At the ML-r2SCAN level, Cu₈Mg₃Y in R3m, no. 160 shows a resistivity ρ at 300 K of 14.7 μΩ·cm. At the ML-r2SCAN+U level, TeS2 in Fm-3m shows a mh* of 0.55 m₀.